# A fitted model's guesses for possibly hypothetical materials (not simulated directly)

La4GaBr5 (C2/m) by ML-r²SCAN+rVV10 → magnetization M 0.001 μ_B/atom